# Learned estimates of DFT results

Compound & Space group & Method & Effective mass (holes) [m0] \\
\hline
K$_2$MoF$_7$ & Pmn2$_1$ & ML-r2SCAN+U & 26.0 \\
Pb$_2$CdO$_2$Cl$_2$ & C2/m & ML-r2SCAN+rVV10 & 1.66 \\
CsCdAsS3 & P21/c & ML-r2SCAN+rVV10 & 3.5 \\
BeGaSiN3 & C222 & ML-r2SCAN & 1.17 \\